Properties predicted by machine learning (not calculations):

[ML-r2SCAN] V3Pd on diamond(110): interface energy = 2.91 J/m²
[ML-r2SCAN] Ti2AlC on α-Ga2O3(0001): interface energy = -4.25 J/m²
[ML-r2SCAN] TiSi on AlSb(110): interface energy = 1.28 J/m²
[ML-r2SCAN] InGaP2(001)–GdSi2 interface: interface energy = -0.58 J/m²